Properties predicted by machine learning for real and hypothetical materials:

## LiRhO₂ (Fd3̄m)
ML-DFT-r2SCAN results
electronic permittivity: 6.29

## PdZn on CdZnTe₂(001)
ML-DFT-r2SCAN results
interface energy: 0.93 J/m²